Neural-network predictions.

| compound | space group | method | bandwidth of hyperbolic dispersion [eV] |
|---|---|---|---|
| Ba₆La₂Ga₃Sn₃Au₁₁ | P-4 | ML-DFT-r2SCAN | 0.000 |
| Ca₂W₄RhSi₃ | P-4m2 | ML-DFT-r2SCAN | 0.000 |
| Sr₃Al₅Ga₄Pd₄ | Imm2 | ML-DFT-r2SCAN | 0.000 |
| Cu₃Sc₄ | R-3m | ML-DFT-r2SCAN | 0.000 |
| TaIr3Se8 | R-3m | ML-r2SCAN+rVV10 | 0.004 |
| La9Sc27Ag3Pd3Au8 | Immm | ML-DFT-r2SCAN | 0.000 |
| Zn₄Pd₅Al₆ | R3m | ML-DFT-r2SCAN | 0.000 |
| MgInGa₆ | P4/mmm | ML-DFT-r2SCAN | 0.000 |
| SrFAlSi2 | Cm | ML-DFT-r2SCAN | 0.085 |
| Sr₂GeAl | Amm2 | ML-DFT-r2SCAN | 0.250 |
| AgCaRu | Cmcm | ML-DFT-r2SCAN | 0.099 |
| Mg₃Ag₄In | I4/mmm | ML-DFT-r2SCAN | 0.000 |
| Zn₇GaAl₄ | P-3m1 | ML-DFT-r2SCAN | 0.000 |
| LaRh₄Zn₈ | I4/mmm | ML-DFT-r2SCAN | 0.000 |
| AuW₅Zn₂ | P-4m2 | ML-DFT-r2SCAN | 0.000 |
| Sc₅RhPt₄ | P4/mmm | ML-DFT-r2SCAN | 0.000 |
| CaPt₂Al₃ | Pmc2₁ | ML-r2SCAN+rVV10 | 0.000 |
| SrAg₁₁In | C2/m | ML-DFT-r2SCAN | 0.000 |
| NiRhPd6 | P4/mmm | ML-DFT-r2SCAN | 0.000 |
| BaInBiAs₃Au₄ | P4/mmm | ML-DFT-r2SCAN | 0.000 |
| WMn₂Ti | P4/mmm | ML-DFT-r2SCAN | 0.000 |
| Mg2Ti3V8Ge10 | C2/m | ML-DFT-r2SCAN | 0.000 |
| La2MgSc2Mn3AlRh2 | I-4m2 | ML-DFT-r2SCAN | 0.000 |
| Y₁₆TiAl₇Ge₈ | R-3m | ML-DFT-r2SCAN | 0.000 |
| In₂N | R-3m | ML-r2SCAN+rVV10 | 0.002 |
| Ni₂Rh | I4/mmm | ML-DFT-r2SCAN | 0.000 |
| LaAu₅Zn | Pnma | ML-DFT-r2SCAN | 0.000 |
| Sr₃Ga₁₁ | P2₁/m | ML-DFT-r2SCAN | 0.000 |
| Ba6FZn5 | Cmmm | ML-DFT-r2SCAN | 0.000 |
| LaRh6Ge4 | P-62m | ML-DFT-r2SCAN | 0.000 |
| Nb₂PdCo₅ | Pbam | ML-DFT-r2SCAN | 0.000 |
| SmMg₇Mn₄Al₉ | P4/nmm | ML-DFT-r2SCAN | 0.000 |